Estimates, from a fitted model

# ML-estimated static dielectric constant ε_s; ML-estimated Debye temperature [K]; ML-estimated band gap [electron volts]
Sr0.08Ba1.92DyNbCe0.018O6.04: 41, 428, 3.8
CaBeCl4: 5.6, 249, 7.6
SbF5: 4.9, 234, 6.4
Rb4PdO4: 8, 198, 1.3
LiNO2: 5.8, 359, 3.1
CoIn2Se4: 12, 194, 1.3
Sr4Zn2Ge4SO16: 9, 380, 5.0
Sr(BrO3)2: 6.9, 257, 5.3